ML-r2SCAN gives orthorhombic Ho(TeO3)Cl(101) in Pnma, No. 62 (from the bulk band edges) (remark: 4f levels left out) a valence band maximum below the vacuum level of 7.7 eV.

ML-r²SCAN+rVV10 predicts that monoclinic Ba3Sc2Se6(010) in C2/c, No. 15 (from the bulk band edges) has a valence band maximum below the vacuum level of 3.9 eV.

ML-r²SCAN+rVV10 gives the (101) surface of Na4MgSi2Se6 in P21 (from the bulk band edges) a valence band maximum below the vacuum level of 5.1 eV.

ML-HSE06 predicts that triclinic Ba2YLi5S6(110) in P-1, No. 2 (from the bulk band edges) has a valence band maximum below the vacuum level of 5.2 eV.

ML-HSE06 gives orthorhombic BaNdCdPSe2(130) in Cmcm, No. 63 (from the bulk band edges) (remark: 4f levels left out) a valence band maximum below the vacuum level of 4.4 eV.

ML-HSE06 gives rhombohedral La3ScP4(10-10) in R3, No. 146 (from the bulk band edges) a valence band maximum below the vacuum level of 3.9 eV.

ML-HSE06 predicts that trigonal strontium magnesium tantalate(0001) in P-3m1, No. 164 (from the bulk band edges) has a valence band maximum below the vacuum level of 4.8 eV.

ML-r2SCAN predicts that cubic AgMgF3(110) in Pm-3m, No. 221 (from the bulk band edges) has a valence band maximum below the vacuum level of 7.4 eV.

ML-HSE06 predicts that orthorhombic Ca3GaAs3(001) in Cmce, No. 64 (from the bulk band edges) has a valence band maximum below the vacuum level of 3.8 eV.

ML-HSE06 predicts that hexagonal ferric selenide(11-20) in P61, No. 169 (from the bulk band edges) has a valence band maximum below the vacuum level of 6.4 eV.

ML-r²SCAN+rVV10 gives the (001) surface of Cr2ZrGeS6 in Fdd2 (from the bulk band edges) a valence band maximum below the vacuum level of 5.4 eV.

ML-HSE06 predicts that the (10-2) surface plane of monoclinic Ca2CuAl2Si3O12(OH) in P21/m, No. 11 (from the bulk band edges) has a valence band maximum below the vacuum level of 7.5 eV.

ML-r²SCAN+rVV10 predicts that the (001) surface of Sr2SeS in P21/m (from the bulk band edges) has a valence band maximum below the vacuum level of 4.6 eV.

ML-HSE06 predicts that orthorhombic Ba2SnS3F2(010) in Pnma, No. 62 (from the bulk band edges) has a valence band maximum below the vacuum level of 5.3 eV.

ML-HSE06 predicts that the (0001) surface of Li16Nb2ON8 in R-3 (from the bulk band edges) has a valence band maximum below the vacuum level of 4.0 eV.

ML-HSE06 gives the (310) surface of Sr6Mg4W5O25 in C2/c (from the bulk band edges) a valence band maximum below the vacuum level of 7.6 eV.

ML-r²SCAN+U predicts that monoclinic ZnNbF5(11-1) in P21/c, No. 14 (from the bulk band edges) has a valence band maximum below the vacuum level of 5.4 eV.

ML-r²SCAN+U gives monoclinic Fe2CoF8(001) in C2/m, No. 12 (from the bulk band edges) a valence band maximum below the vacuum level of 8.0 eV.

ML-r²SCAN+rVV10 predicts that rhombohedral Sc3AlTe6(01-12) in R3, No. 146 (from the bulk band edges) has a valence band maximum below the vacuum level of 5.4 eV.

ML-HSE06 predicts that the (101) surface of Gd3ONTe2 in Pnma (from the bulk band edges) has a valence band maximum below the vacuum level of 4.9 eV.

ML-r2SCAN gives trigonal NbAsTeO6(0001) in P312, No. 149 (from the bulk band edges) a valence band maximum below the vacuum level of 5.9 eV.

ML-r2SCAN predicts that triclinic Sr8Zr7VO24(-212) in P-1, No. 2 (from the bulk band edges) has a valence band maximum below the vacuum level of 4.6 eV.

ML-HSE06 predicts that orthorhombic RbNa6(BO3)2Cl(031) in Pnma, No. 62 (from the bulk band edges) has a valence band maximum below the vacuum level of 4.7 eV.

ML-r2SCAN predicts that monoclinic Ba2LaAg5S6(010) in C2/m, No. 12 (from the bulk band edges) has a valence band maximum below the vacuum level of 4.7 eV.

ML-r2SCAN gives monoclinic Ca2Zr3O8(110) in C2/m, No. 12 (from the bulk band edges) a valence band maximum below the vacuum level of 6.6 eV.

ML-r2SCAN gives cubic TiOTe(210) in P213, No. 198 (from the bulk band edges) a valence band maximum below the vacuum level of 5.3 eV.

ML-r2SCAN gives the (0001) surface of Pr2O3 in P-3m1 (from the bulk band edges) (remark: 4f levels left out) a valence band maximum below the vacuum level of 6.0 eV.

ML-HSE06 predicts that rhombohedral Rb3Y2Cl9(0001) in R-3c, No. 167 (from the bulk band edges) has a valence band maximum below the vacuum level of 7.9 eV.

ML-HSE06 predicts that monoclinic NiY2O4(10-1) in C2/m, No. 12 (from the bulk band edges) has a valence band maximum below the vacuum level of 5.7 eV.

ML-HSE06 predicts that trigonal BaMnSeO6(0001) in P312, No. 149 (from the bulk band edges) has a valence band maximum below the vacuum level of 4.3 eV.

ML-r2SCAN gives orthorhombic Tb(AsF6)F(011) in Pnma, No. 62 (from the bulk band edges) (remark: 4f levels left out) a valence band maximum below the vacuum level of 8.8 eV.

ML-HSE06 predicts that the (001) surface of CsBiMoSe5 in P21 (from the bulk band edges) has a valence band maximum below the vacuum level of 4.9 eV.